ML estimates:

When Hf4Rh17S15Te5 [P63/mmc, hexagonal] is calculated with ML-r²SCAN+rVV10 (remark: without LO-TO splitting), the highest zone-center phonon is 421 cm-1. We ran ML-r2SCAN on KCoTiSe3 [P21/m] (remark: without LO-TO splitting) and found that its highest zone-center phonon is 302 cm-1.